Q: What does ML-r2SCAN give for the amorphous SiO₂/HfO₂ interface modified by an oxide layer of 75 at.% Ca and 25 at.% Eu on a cation basis (remark: a learned potential made the glass; this method failed a lab check; the HfO2 is largely crystalline)?
A: The Vth shift is -0.768 V.

Task: estimate the ML-r2SCAN result for crystalline Al₃Os on a-HfO₂, with 4.5 interfacial O atoms per nm² (remark: a learned potential made the glass).
Answer: work of separation with slabs frozen at the interface geometry 3.35 J/m²

Task: estimate the ML-r2SCAN+rVV10 with HSE06 band edges result for the Pb(111)–MgF₂(101) (rutile type) interface.
Answer: Ec − EF at the interface 2.65 eV

Q: What does ML-r2SCAN give for Mg₂Sn₄Ir₃ (C2/m)?
A: The plasma frequency is 3.56 eV.

Q: What does ML-r2SCAN give for InGaGe₂Sb₂O₁₂ (P2₁)?
A: The mh* is 3.7 m₀.

Task: estimate the ML-r2SCAN result for crystalline ZrC on amorphous Al2O3 (remark: a learned potential made the glass; this method failed a lab check).
Answer: EWF 4.32 eV

Task: estimate the ML-r2SCAN result for AlN(0001̄) with a Mg₂Er overlayer.
Answer: interface energy per unit area 1.14 J/m²

Q: What does ML-r2SCAN+rVV10 give for amorphous Ge64B36 oxide (remark: a learned potential made the glass)?
A: The volumetric mass density is 3.12 g/cm³.

Task: estimate the ML-r2SCAN+rVV10 with HSE06 band edges result for substitutional fluorine on the sulfur site in boron thiophosphate (BPS₄) (I222) (remark: further charges may be stable).
Answer: (+/0) charge transition level above the VBM 0.98 eV

Task: estimate the ML-r2SCAN result for the (100) face of CdNb₂SiO₈ (I4̄m2).
Answer: ionization energy 7.56 eV

Task: estimate the ML-r2SCAN+rVV10 result for the C2/c BiVO₄(010)/R3̄m CaUO₄(011̄2) interface (remark: this method failed a lab check).
Answer: work per unit area to separate the interface into two free surfaces 1.30 J/m²

Q: What does ML-r2SCAN+rVV10 on a learned potential's paths give for selenium vacancy migration in Nb₂Se₃ (C2/m) (path: the easiest)?
A: The migration barrier is 1.60 eV.

Task: estimate the ML-r2SCAN result for Ti₅Mn₃Al₂Ni₄Mo (P4/mmm).
Answer: plasma frequency 2.69 eV

Task: estimate the ML-RPBE result for the (101̄1) face of NaBaNi (R3̄m).
Answer: chlorine adsorption energy calculated with the RPBE functional -2.43 eV

Q: What does ML-r2SCAN+D3 give for a-As₂₇Ga₅₇Sb₆Te₁₀ (remark: a learned potential made the glass)?
A: The predicted band gap excluding tail states is 1.45 eV.

Task: estimate the ML-r2SCANh result for Sc4Bi2O9 (P-3c1) (remark: without LO-TO splitting).
Answer: ω_max(Γ) 675 1/cm

Task: estimate the ML-r2SCAN result for Zr₇CuC₆ (R3̄).
Answer: predicted Eg 0.00 eV

Q: What does ML-r2SCAN+rVV10 give for Na6Si2S7 (C2/c)?
A: The mh* is 3.4 m₀.

Task: estimate the ML-r2SCAN result for YAc₂Co₄ (R3̄m).
Answer: bulk elastic modulus 59 GPa

Q: What does ML-r2SCAN+U give for CaCu₃Hf₄O₁₂ (Pbcm) (remark: without LO-TO splitting)?
A: The ω_max(Γ) is 784 1/cm.

Q: What does ML-r2SCAN give for B₅Co₁₁Fe₇₆Ta₈ metallic glass (remark: a learned potential made the glass)?
A: The formation energy per atom is 0.10 eV atom⁻¹.

Q: What does ML-r2SCAN+rVV10 with HSE06 band edges give for I4₁md NbP(001)/Pnma MoO₃(100) (remark: this method failed a lab check)?
A: The Ec − EF at the interface is 0.21 eV.

Task: estimate the ML-r2SCAN result for SrCa(CO₃)₂ (P321).
Answer: electronic contribution to the dielectric constant 2.61

Q: What does ML-r2SCAN give for LiZr3Cu12Ir2 (Cmcm)?
A: The bulk elastic modulus is 158 GPa.